Learned estimates of DFT results for possibly hypothetical materials (not first-principles results):

Bi4Np2Sr2Se12O3 (C2/c, monoclinic)
functional: ML-r2SCAN with spin–orbit coupling
spin-splitting strength α in the conduction band: 0.0000 eV Å